Output of a DFT surrogate for known or invented materials:

formula	theory	specific mass [g/cm³]
AlLaOxNy glass (Al:La = 92:8, O:N = 66:34)	an ML model of a learned potential	3.43